{"compound": "melt-quenched amorphous Si0.81Mg0.19O1.021N0.526", "method": "ML-r2SCAN with HSE06's shift", "remark": "a learned potential made the glass; this method failed a lab check", "estimated Tauc band gap [eV]": 5.42}
{"compound": "La2O12Pb3Sc4", "space_group": "I4/mmm", "method": "ML-optB86b-vdW", "formation energy from the elements [eV/atom]": -2.96}